Machine-learning estimates, not calculations

{"compound": "monoclinic MoO2 (010) on top of NaCl-type TbAs (100)", "method": "ML-r2SCAN+rVV10", "work of separation [J/m²]": 1.23}
{"compound": "orthorhombic InS (010) on top of monoclinic Sb2AsS2 (20-1)", "method": "ML-r2SCAN+rVV10", "work of separation [J/m²]": 0.32}
{"compound": "Pt3Sn (111) on top of Ni2B (112) (CuAl2 structure)", "method": "ML-r2SCAN+rVV10", "remark": "this method has passed no lab check, and failed one on pairs that react", "work of separation [J/m²]": 3.46}
{"compound": "cubic NiMnSb (110) on top of cubic Rb2PtCl6 (110)", "method": "ML-r2SCAN+rVV10", "remark": "this method failed a lab check: work of separation", "work of separation [J/m²]": 1.14}
{"compound": "Fd-3m LaPt2(110) on F-43m Li2AgSb(110)", "method": "ML-r2SCAN+rVV10", "remark": "this method failed a lab check: work of separation", "work of separation [J/m²]": 1.8}
{"compound": "orthorhombic Pd3Te2 (010) on top of Cu3Au-type NbIr3 (110)", "method": "ML-r2SCAN+rVV10", "work of separation [J/m²]": 3.63}
{"compound": "I4/m Nb4N5(100) on P212121 Ag2GeO3(010)", "method": "ML-r2SCAN+rVV10", "remark": "this method failed a lab check: work of separation", "work of separation [J/m²]": 2.54}
{"compound": "Os(0001) on RhSi(001) (FeSi structure)", "method": "ML-r2SCAN+rVV10", "remark": "this method has passed no lab check, and failed one on pairs that react", "work of separation [J/m²]": 4.05}
{"compound": "cubic Sr3SnO (100) on top of tetragonal Ni2B (211)", "method": "ML-r2SCAN+rVV10", "work of separation [J/m²]": 2.24}
{"compound": "cubic MgAg (111) on top of cubic Si (111)", "method": "ML-r2SCAN+rVV10", "remark": "this method failed a lab check: work of separation", "work of separation [J/m²]": 2.34}
{"compound": "face-centered cubic Pd (111) on top of trigonal ZrS2 (0001)", "method": "ML-r2SCAN+rVV10", "remark": "this method failed a lab check: work of separation", "work of separation [J/m²]": 1.51}
{"compound": "rhombohedral PdCoO2 (0001) on top of pyrochlore Bi2Ir2O7 (111)", "method": "ML-r2SCAN+rVV10", "work of separation [J/m²]": 3.11}
{"compound": "cubic LaTe (100) on top of orthorhombic HfSi (001)", "method": "ML-r2SCAN+rVV10", "work of separation [J/m²]": 1.32}
{"compound": "face-centered cubic Pt (100) on top of B2 PrHg (110)", "method": "ML-r2SCAN+rVV10", "work of separation [J/m²]": 4.19}
{"compound": "hexagonal Zr5Si3 (10-10) on top of hexagonal Ta2GaC (0001)", "method": "ML-r2SCAN+rVV10", "work of separation [J/m²]": 4.68}
{"compound": "tetragonal Nb5Se4 (100) on top of tetragonal Zr5Te4 (100)", "method": "ML-r2SCAN+rVV10", "work of separation [J/m²]": 0.58}